Estimates, from a fitted model

For each compound: ML-estimated energy of formation [eV/atom]; ML-estimated thermal conductivity [W m⁻¹ K⁻¹]
MoV2 | -0.10 49
Rh5Ni3 | 0.01 80
Ag2S5 | -0.04 0.75
I4Mo (Pa-3) | -0.28 1.1
HfSeS | -1.63 6.0
Pt7Mn | -0.19 40
Nb2Ba2H4O9 | -2.40 1.4
MgAs2O6 | -1.90 12
EuF4Na | -3.81 3.4
Au3Sn | -0.10 41
La5Rh4 | -0.69 6.4
Sm2SO1.94N0.06 (P-3m1, no. 164) | -3.58 5.9
NbGd3O7 | -3.59 1.0
Hf0.0885O0.0018S0.112Sn0.7965 (Im-3m, no. 229) | -0.30 12
Ta2NdNO5 | -3.00 2.4
ordered Cs0.8K1.2PdF6 | -2.30 0.9
EuSbO4 | -2.57 6.2
V2Er | 0.01 9
Ge3P2 | -0.10 6.5
Ni2BiS2 | -0.39 11
Sr5BaS6 | -2.44 4.0
PbNb4O11 | -2.65 1.7
NbO(AsO4) | -2.15 5.8
MgH2WO5 | -2.04 2.5
Mo3Cu3Er2O15 | -2.15 2.3
K4Te3Cl12 | -1.34 0.55
Fe5SrO7F3 | -2.20 3.8
YGdS3 | -2.35 1.4
CaAl2H8 | -0.22 5.0
O24Sb3Y11 | -3.41 2.0
FeCu3S2 | -0.32 1.8
SbPd5 | -0.33 22